{"formula": "Mo7Nb3O24", "sg": "P1", "xc": "ML-r2SCAN+U", "rigidity modulus [GPa]": 60}
{"formula": "TiN on 4H-SiC(0001)", "xc": "ML-r2SCAN with HSE06 band edges", "remark": "this method failed a lab check", "Schottky barrier to the conduction band [eV]": 1.7}